# Neural-network predictions for materials that may not exist (not calculations)

| compound | method | remark | ΔEf [eV per atom] |
|---|---|---|---|
| amorphous Ir-W-Pt (43 at.% W and 4 at.% Pt, balance Ir) | ML-r2SCAN | a learned potential made the glass | 0.02 |
| amorphous Al46Co33Sc21 oxide | ML-r2SCAN+rVV10 | a learned potential made the glass | -2.93 |